Surrogate-model predictions

According to estimated r²SCAN, migration of the antimony interstitial in hafnium orthosilicate [No. 141] (zircon-type, q = 0) has a migration barrier of 0.44 eV.